ML-r2SCAN+rVV10 with HSE06 band edges predicts that Nd2O2Te(103) covered by MnPd(110) (remark: this method failed a lab check; 4f levels left out) has an Ec − EF at the interface of 0.93 eV. ML-r2SCAN+rVV10 with HSE06 band edges gives IrSb3(110) covered by TaSi2(10-10) (remark: this method failed a lab check) an Ec − EF at the interface of 0.72 eV. ML-r2SCAN+rVV10 with HSE06 band edges predicts that TiO2(112) [I41/amd] covered by Ti2O(01-11) (remark: this method failed a lab check) has an Ec − EF at the interface of 0.16 eV. ML-r2SCAN+rVV10 with HSE06 band edges predicts that Pm-3n Cr3Si(110) on P42/mnm TiO2(110) (remark: this method failed a lab check) has an Ec − EF at the interface of 0.43 eV. ML-r2SCAN+rVV10 with HSE06 band edges predicts that tetragonal HfO2(100) covered by LaB6(111) (remark: this method failed a lab check) has an Ec − EF at the interface of 2.00 eV. ML-r2SCAN+rVV10 with HSE06 band edges gives Cs2PtC2(10-10) covered by Nb(110) (remark: this method failed a lab check) an Ec − EF at the interface of 1.51 eV. ML-r2SCAN+rVV10 with HSE06 band edges gives ScAs(100) [F-43m] covered by Ti3AlN(110), coincidence cell 2 (remark: this method failed a lab check) an Ec − EF at the interface of 0.65 eV. ML-r2SCAN+rVV10 with HSE06 band edges gives KTaN2(10-14) [R-3m] covered by VRh3(111) (remark: this method failed a lab check) an Ec − EF at the interface of 0.19 eV. ML-r2SCAN+rVV10 with HSE06 band edges gives GeAsSe(001) covered by LaCuO3(10-14) (remark: this method failed a lab check) an Ec − EF at the interface of 1.45 eV. ML-r2SCAN+rVV10 with HSE06 band edges predicts that Pm-3m CoGa(110) on Pmc21 AlGaN2(100) [wurtzite (11-20)] (remark: this method failed a lab check) has an Ec − EF at the interface of 2.01 eV. ML-r2SCAN+rVV10 with HSE06 band edges predicts that CdTe(110) covered by TiSb2(101) (remark: this method failed a lab check) has an Ec − EF at the interface of 0.30 eV. ML-r2SCAN+rVV10 with HSE06 band edges predicts that InGaP2(100) [zincblende (110)] covered by Pd2Si(10-10) (remark: this method failed a lab check) has an Ec − EF at the interface of 0.97 eV. ML-r2SCAN+rVV10 with HSE06 band edges predicts that Na3OCl(100) covered by TiSb2(112), coincidence cell 4 (remark: this method failed a lab check) has an Ec − EF at the interface of 0.45 eV. ML-r2SCAN+rVV10 with HSE06 band edges predicts that La2O2S(0001) covered by Sb(0001) (remark: this method failed a lab check) has an Ec − EF at the interface of 2.53 eV. ML-r2SCAN+rVV10 with HSE06 band edges gives LiF(100) covered by HfSi(210) (remark: this method failed a lab check) an Ec − EF at the interface of 4.99 eV. ML-r2SCAN+rVV10 with HSE06 band edges predicts that P63/mmc Hf(0001) on I41/amd GdVO4(100) (remark: this method failed a lab check; 4f levels left out) has an Ec − EF at the interface of 0.41 eV.